Estimated by a model fitted to DFT

SiC in P63mc, Bi_Si with a neighbouring V_Si with charge 0, 4H
functional: surrogate r2SCAN
migration barrier: 5.26 eV